# ML estimates for possibly hypothetical materials (not simulated directly)

Task: estimate the ML-r²SCAN result for LiBa₃IrO₆ (R3̄c).
Answer: hydrostatic bulk modulus 91 GPa

Task: estimate the ML-r²SCAN result for Mg₂CoNi₇Au₂ (F4̄3m).
Answer: hydrostatic bulk modulus 156 GPa

Task: estimate the ML-r²SCAN result for FeCoTe4 (P4/mmm).
Answer: hydrostatic bulk modulus 50 GPa

Task: estimate the ML-r²SCAN result for BaLa₈Zn₄ (I4/mmm).
Answer: hydrostatic bulk modulus 29 GPa

Q: What does ML-r2SCAN+U give for Zn₂ThF₈ (I4̄)?
A: The hydrostatic bulk modulus is 76 GPa.

Task: estimate the ML-r²SCAN result for Fe₂CuTc₂ (Immm).
Answer: hydrostatic bulk modulus 211 GPa

Q: What does ML-r²SCAN give for Ca3Cu2Ga4 (C2/m)?
A: The hydrostatic bulk modulus is 53 GPa.

Q: What does ML-r²SCAN give for Zn₂InSiAs₄ (I4̄2m)?
A: The hydrostatic bulk modulus is 67 GPa.

Q: What does ML-r²SCAN give for Sc₂ZrCr₄Al₄ (Immm)?
A: The hydrostatic bulk modulus is 90 GPa.

Task: estimate the ML-r²SCAN result for Mn4Tl8GeSb7S20 (Cmce).
Answer: hydrostatic bulk modulus 29 GPa

Task: estimate the ML-r²SCAN result for La₃Al₃Fe₇Cu₃Ge₈ (P6̄2m).
Answer: hydrostatic bulk modulus 100 GPa

Q: What does ML-r²SCAN give for CuMgS₂ (Pmna)?
A: The hydrostatic bulk modulus is 68 GPa.

Task: estimate the ML-r²SCAN result for ScRhIr6 (Fm-3m).
Answer: hydrostatic bulk modulus 310 GPa

Task: estimate the ML-r²SCAN result for Sr2PtZnN (P4/mmm).
Answer: hydrostatic bulk modulus 64 GPa

Q: What does ML-r²SCAN give for Eu₂Sr₆RhAg (Fm3̄m)?
A: The hydrostatic bulk modulus is 19 GPa.

Q: What does ML-r2SCAN+rVV10 give for Cs₉AlZn₃As₆ (Cc)?
A: The hydrostatic bulk modulus is 17 GPa.